Neural-network predictions (not first-principles results).

At the ML-r²SCAN+U shifted to the HSE06 gap level, CaCuNiF7 (calcium copper nickel fluoride) (space group C2) shows a long-wavelength Δn of 0.129. At the ML-r²SCAN+U shifted to the HSE06 gap level, Ba2NdFeO5 (barium neodymium iron oxide) (space group P2_1/c) shows a long-wavelength Δn of 0.028. At the ML-r²SCAN+rVV10 shifted to the HSE06 gap level, Cs2AgNbSe4 (cesium silver niobium selenide) (space group Fddd) shows a long-wavelength Δn of 0.132. At the ML-r²SCAN+U shifted to the HSE06 gap level, Rh19CrO30 (rhodium chromium oxide) (space group P1) shows a long-wavelength Δn of 0.0187.